Machine-learning estimates, not calculations

## tetragonal MnPd(101)/cubic RbBr(110) stack
ML-estimated r²SCAN+rVV10 results
remark: this method failed a lab check: work of separation
interface separation energy: 0.66 J m⁻²